Rough figures, taken from calculations and perturbed at random.

When a germanium substitutional on gallium adjacent to interstitial fluorine (Ge_Ga–Fᵢ) in wurtzite gallium(III) nitride (P6₃mc, hexagonal) is treated with approximate DFT-HSE06, the (+2/0) thermodynamic transition level above the valence band edge is about 0.57 eV.
The approximate DFT-HSE06 (+1/−1) thermodynamic transition level above the valence band edge for an aluminum substitutional on silicon adjacent to a lanthanum substitutional on zirconium (Al_Si–La_Zr) in zircon (ZrSiO₄) (remark: the host may rearrange around Al_Si–La_Zr(+1)) is about 1.14 eV.
Density functional theory with approximate DFT-r2SCAN puts the barrier to long-range migration in three dimensions for migration of the ruthenium interstitial in diamond-cubic germanium (Fd3̄m, cubic, q = 0, unpaired electrons: 2) at 0.25 eV.
The entry for PbBi2Te4 on GaTe records the approximate r2SCAN+rVV10 with HSE06 band edges barrier height for electrons going from the bottom layer to the top layer as -1.51 eV.
Note on a carbon substitutional on oxygen adjacent to a tantalum substitutional on zirconium (C_O–Ta_Zr) in monoclinic zirconium dioxide: lowest energy found at a separation of 4.52 Å relative to the nearest-neighbor pair (charge state -1) with approximate DFT-r2SCAN is 0.56 eV.
Q: What is the approximate r2SCAN with HSE06 band edges hole barrier height for the Zn₃Sn/a-SiO₂ interface (remark: a learned potential made the glass; doubtful)? A: about 4.67 eV.
Property: highest TS energy among impurity hops; system: diffusion of the Be_Ga-V_Ga complex in zinc-blende gallium(III) arsenide (F4̄3m, cubic, q = -4) (remark: The guest and the vacancy have formal charges of one sign, so they may repel, and be kept together only by the definition); approximate DFT-HSE06 value: 2.25 eV.
As for cubic Nb₃Ge(110) on perovskite GdGaO₃(100) (remark: this method failed a lab check: a barrier's change between two metals on one substrate; 4f levels left out), the hole barrier height with approximate r2SCAN+rVV10 with HSE06 band edges comes out at about 3.33 eV.
[approximate DFT-r2SCAN] The migration barrier along [0 0 1] for migration of the platinum interstitial in rutile stannic oxide (P4₂/mnm, tetragonal, q = +2) is about 1.40 eV.
